# Properties predicted by machine learning

| formula | symmetry | method | remark | result |
|---|---|---|---|---|
| orthorhombic Ba2O2Se2Tl2Zn | Cmce | ML-r2SCAN | - | hole mass 0.68 m_e |
| amorphous SiN (atomic ratio Si:N = 58:42, 2.426 g/cm3) | - | ML-r2SCAN+rVV10 | a learned potential made the glass | formation energy -0.63 eV/atom |
| Pt(001) on MoO2(010) (tugarinovite structure) | - | ML-r2SCAN+rVV10 | this method failed a lab check | work of separation 1.43 J/m² |
| amorphous SiO2/HfO2 interface modified by an oxide layer of 75 at.% P and 25 at.% Ce on a cation basis | - | ML-r2SCAN | a learned potential made the glass; this method failed a lab check; the HfO2 is largely crystalline | threshold shift -0.635 V |